Q: What does ML-r2SCAN+rVV10 give for ZnMgSe2 [#122]?
A: The minimum lattice contribution to the thermal conductivity is 0.60 W/mK.

Task: estimate the ML-DFT (r2SCAN) result for Y2VGe4Ir2Rh [#12] (remark: probably metallic, and in good metals electrons carry most of the heat).
Answer: minimum lattice contribution to the thermal conductivity 0.82 W/mK